Estimates for ideal, clean interfaces

Within estimated r2SCAN+rVV10, MAX-phase Ti$_2$AlN(0001) deposited on hexagonal WN(0001) is found to have a work of separation of 7.68 J/m².
the interface between Na(110) and delafossite-structured PtCoO$_2$(11−20) was studied in estimated r2SCAN+rVV10 (remark: this method has passed no lab check, and failed one on pairs that react), where its work of separation equals 1.6 J/m².
Within estimated r2SCAN+rVV10, rhombohedral Y$_2$C(0001) deposited on FeB-type ZrGe(110) is found to have a work of separation of 2.09 J/m².
Pm-3m HfRu(100) on Pm-3n V3Ge(110) was studied in estimated r2SCAN+rVV10, where its work of separation equals 5.38 J/m².
orthorhombic FeAl$_6$(001) deposited on orthorhombic Hf$_3$AlN(001) was studied in estimated r2SCAN+rVV10, where its work of separation equals 3.02 J/m².
Within estimated r2SCAN+rVV10, NaCl-type NdTe(100) deposited on orthorhombic GeS(100) (remark: this method failed a lab check: work of separation) is found to have a work of separation of 0.74 J/m².
CsCl-type PrHg(110) deposited on tetragonal CuGaSe$_2$(110) was studied in estimated r2SCAN+rVV10 (remark: this method failed a lab check: work of separation), where its work of separation equals 1.72 J/m².
Within estimated r2SCAN+rVV10, orthorhombic V$_2$B$_3$(010) deposited on β-Mn-type Mo$_3$Al$_2$C(100) is found to have a work of separation of 5.57 J/m².
Within estimated r2SCAN+rVV10, tetragonal MnIr(110) deposited on cubic K$_2$O(110) (remark: this method failed a lab check: work of separation) is found to have a work of separation of 1.59 J/m².
tetragonal Y$_2$BiO$_2$(001) deposited on orthorhombic ScGe$_2$(010) was studied in estimated r2SCAN+rVV10, where its work of separation equals 3.06 J/m².
Au(001) on Y-ended YB2(0001) (aluminium diboride structure) was studied in estimated r2SCAN+rVV10 (remark: this method has passed no lab check, and failed one on pairs that react), where its work of separation equals 3.49 J/m².
hexagonal Sc$_5$Ge$_3$(10-10) deposited on tetragonal ZnSnAs$_2$(110) was studied in estimated r2SCAN+rVV10 (remark: this method failed a lab check: work of separation), where its work of separation equals 2.16 J/m².